Approximate values from a learned model for materials that may not exist (not simulated directly).

compound  space group  functional  predicted bandgap energy [eV]
BaPb7Zr4Ti4O24  Fmm2  ML-G0W0 with spin-orbit coupling  3.67